Estimated by a model fitted to DFT

compound & theory & remark & ideal work of separation [J m⁻²] \\
\hline
hexagonal Ti3Al(0001) on top of rhombohedral ZnTiO3(0001) & ML-r2SCAN+rVV10 & this method failed a lab check: work of separation & 2.3 \\
tetragonal Mo2B(101) on top of hexagonal Ti3AlC2(0001) & ML-r2SCAN+rVV10 & - & 4.7 \\
Pt(001) on N-ended Ti3AlN(001) (antiperovskite structure) & ML-r2SCAN+rVV10 & this method has passed no lab check, and failed one on pairs that react & 4.8 \\
cubic CoSi(111) on top of TiO2(101) (I41/amd) & ML-r2SCAN+rVV10 & this method failed a lab check: work of separation & 1.3 \\
I4/mcm Cr5B3(101) on Pm-3m YPt3(110) & ML-r2SCAN+rVV10 & - & 4.7 \\
trigonal Ti2O(10-10) on top of hexagonal Sr3GaN3(0001) & ML-r2SCAN+rVV10 & this method failed a lab check: work of separation & 3.1 \\
Be(0001)/KCl(001) (rock salt structure) interface & ML-r2SCAN+rVV10 & this method failed a lab check: a work of adhesion's change between two substrates & 0.3 \\
monoclinic MoTe2(001) on top of orthorhombic PdGe(111) & ML-r2SCAN+rVV10 & - & 1.2 \\